Surrogate-model predictions

Within an ML model of the study of a defect (r2SCAN, against HSE06's band edges), a lead-on-bismuth substitution in alpha-BiNbO₄ (remark: further charges may be stable) is found to have a formation energy of the defect with the Fermi level at mid-gap, under growth conditions that favour it of 0.26 eV.

amorphous Ge₇Te₆₉Se₂₄ was studied in ML-r2SCAN+rVV10 (remark: a learned potential made the glass), where its Young modulus equals 17.8 GPa.

Within ML-r2SCAN+rVV10, a Ce (111)/SnO₂ (101) stack (remark: this method failed a lab check) is found to have a work of separation of 4.30 J/m².

Within ML-HSE06 + SOC, GaAs0.4375Sb0.5625/In0.1875Al0.75Ga0.0625As0.625Sb0.375 on InP(110) (remark: this method failed a lab check) is found to have a VBO (GaAs₀.₄₃₇₅Sb₀.₅₆₂₅ relative to In₀.₁₈₇₅Al₀.₇₅Ga₀.₀₆₂₅As₀.₆₂₅Sb₀.₃₇₅) of 0.43 eV.

Within an ML model of a dielectric-dependent hybrid + SOC, KNbO₃/BaₓSr₁₋ₓHfO₃ (x = 0.5), strained to SrTiO₃ (001) (remark: this method failed a lab check) is found to have a CBO (Ba₀.₅Sr₀.₅HfO₃ relative to KNbO₃) of 2.78 eV.

Within ML-r2SCAN+rVV10, amorphous 55.9ZnO–32.4SnO₂–11.7In₂O₃ (mol%) (remark: a learned potential made the glass) is found to have a formation energy of -1.68 eV per atom.

RuReO₄ (101) (P-42₁m, tetragonal) was studied in ML-r²SCAN, where its vacuum work function equals 5.01 eV.

Within ML-r2SCAN+rVV10 with HSE06 band edges, a Sb (0001)/LaPO₄ (001) stack is found to have a Schottky barrier to the conduction band of 3.46 eV.